Estimated by a model fitted to DFT

1. Cmcm CrB(021) on I4/mmm HfH2(101): ML-predicted r²SCAN+rVV10 separation work 3.97 J/m²
2. Al (110) [Fm-3m]/TaSi2 (10-10) [P6422] junction: ML-predicted r²SCAN+rVV10 separation work 3.43 J/m²
3. Na3OCl (110) [Pm-3m]/KCl (110) [Fm-3m] junction: ML-predicted r²SCAN+rVV10 separation work 0.53 J/m²
4. CaMg2Sb2 (0001) [P-3m1]/BiSe2 (100) [C2/m] junction: ML-predicted r²SCAN+rVV10 separation work 0.77 J/m²